Estimates from a network trained on simulations for possibly hypothetical materials (not first-principles results):

With ML-DFT (r2SCAN), we obtain for Dy2Ge3O9 (No. 2) (for T = 300 K) an isotopically pure lattice thermal conductivity of 3.7 W/(m K).

Calculations on Y3Te4 (No. 139) with ML-r²SCAN+rVV10 yield an estimated band gap of 0.00 eV.

Calculations on FrRb(ClO4)2 (No. 166) with ML-hybrid DFT (HSE06) yield an estimated band gap of 7.74 eV.

Calculations on the Zn2Ge2SbAs3 (4 0 -1) surface (No. 5) with ML-DFT (r2SCAN) yield a specific surface energy of 0.66 J/m².